compound; space group; functional; ordinary refractive index at 589 nm
Ba2HfWO6; I4/mmm; ML-r2SCAN+U shifted to the HSE06 gap; 2.36
CsBAsH; P3m1; ML-r2SCAN+rVV10 shifted to the HSE06 gap; 2.67
H26C32S2N4ClF; I-4m2; ML-r2SCAN+rVV10 shifted to the HSE06 gap; 1.90
La2Pb3Se2S4; I41md; ML-r2SCAN+rVV10 shifted to the HSE06 gap; 3.58
SrAlUO6; P-31c; ML-r2SCAN+U shifted to the HSE06 gap; 2.04
Ag3BF6; I4/mmm; ML-r2SCAN+U shifted to the HSE06 gap; 1.62
Cs2KSr2F7; I4/mmm; ML-r2SCAN+rVV10 shifted to the HSE06 gap; 1.45
Na3AsS4; P-421c; ML-r2SCAN shifted to the HSE06 gap; 2.20